Approximate values: calculated results with some random noise added.

The approximate HSE06 binding energy (positive if they attract) (between neutral defects) for silicon substituting for hafnium next to calcium substituting for hafnium (Si_Hf–Ca_Hf) in monoclinic HfO2 (P21/c, #14) (remark: the host may rearrange around Ca_Hf–Si_Hf(0); the host may rearrange around Ca_Hf(0)) is 1.2 eV.
For Ga on Si's site next to Mg on Si's site in alpha-quartz SiO2 (P3221) (remark: the host may rearrange around Mg_Si(0)), we find the approximate HSE06 binding energy (positive if they attract) (between neutral defects) to be about 2.78 eV.
As for zirconium substituting for gallium next to carbon substituting for oxygen (Zr_Ga–C_O) in β-Ga2O3, the binding energy (positive if they attract) (between neutral defects) with approximate HSE06 comes out at about 0.1 eV.
For magnesium substituting for aluminum next to boron substituting for aluminum (Mg_Al–B_Al) in wurtzite AlN, the approximate HSE06 binding energy (positive if they attract) (between neutral defects) is about 0.9 eV.
In the approximate HSE06 description of a tellurium vacancy next to gallium substituting for cadmium (V_Te–Ga_Cd) in zinc-blende CdTe, the binding energy (positive if they attract) (between neutral defects) is 0.44 eV.
With the approximate HSE06 functional, the binding energy (positive if they attract) (between neutral defects) for titanium substituting for aluminum next to carbon substituting for nitrogen (Ti_Al–C_N) in wurtzite AlN (P63mc, #186) works out to about 3.28 eV.
Using approximate HSE06, we find that the binding energy (positive if they attract) (between neutral defects) for a fluorine interstitial defect next to calcium substituting for hafnium (F_i–Ca_Hf) in monoclinic HfO2 (remark: Ca_Hf–F_i(-1) can rearrange into a lower defect; the host may rearrange around Ca_Hf–F_i(-1); Ca_Hf–F_i can rearrange into a lower defect; the host may rearrange around Ca_Hf(0); the host may rearrange around F_i(0); F_i can rearrange into a lower defect) is 0.81 eV.
[approximate HSE06] The binding energy (positive if they attract) (between neutral defects) for zirconium substituting for aluminum next to zirconium substituting for aluminum (Zr_Al–Zr_Al) in alpha-Al2O3 is 1.66 eV.
The approximate HSE06 number for the binding energy (positive if they attract) (between neutral defects) of a zirconium vacancy next to fluorine substituting for oxygen (V_Zr–F_O) in ordered Hf0.5Zr0.5O2 (Pc, #7, atomically ordered alloy) (remark: the host may rearrange around F_O–v_Zr(0); F_O–v_Zr can rearrange into a lower defect; v_Zr(0) can rearrange into a lower defect; the host may rearrange around v_Zr(0); v_Zr can rearrange into a lower defect) is about 4.8 eV.
The approximate HSE06 prediction for the binding energy (positive if they attract) (between neutral defects) of a silicon vacancy next to substitutional platinum (V_Si–Pt_Si) in diamond cubic Si is 2.67 eV.
For C on S's site next to interstitial H in 2H-WS2 (P63/mmc), approximate HSE06 gives the binding energy (positive if they attract) (between neutral defects) as about 3.71 eV.
If you need the binding energy (positive if they attract) (between neutral defects) for a strontium vacancy next to lanthanum substituting for strontium (V_Sr–La_Sr) in tetragonal SrTiO3 (I4/mcm, #140) (remark: sensitive to the host's soft mode; the perfect host can distort, which the reference lacks; the host may rearrange around v_Sr(0)), approximate HSE06 gives 2.17 eV.
The approximate HSE06 functional places the binding energy (positive if they attract) (between neutral defects) for nitrogen substituting for arsenic next to magnesium substituting for gallium (N_As–Mg_Ga) in zinc-blende GaAs (F-43m, #216) at 0.99 eV.
Next is a copper interstitial defect next to substitutional boron (Cu_i–B_Si) in diamond cubic Si, where approximate HSE06 puts the binding energy (positive if they attract) (between neutral defects) at 1.6 eV.
For a vacancy of O next to a vacancy of O in Cu2O (Pn-3m), we find the approximate HSE06 binding energy (positive if they attract) (between neutral defects) to be 0.41 eV.
Next is a carbon vacancy next to substitutional beryllium (V_C–Be_C) in diamond (C), where approximate HSE06 puts the binding energy (positive if they attract) (between neutral defects) at about 5.58 eV.
The approximate HSE06 number for the binding energy (positive if they attract) (between neutral defects) of magnesium substituting for indium next to carbon substituting for oxygen (Mg_In–C_O) in bixbyite In2O3 (Ia-3, #206) (remark: C_O–Mg_In(+3) has rearranged away from the named sites) is about 3.52 eV.
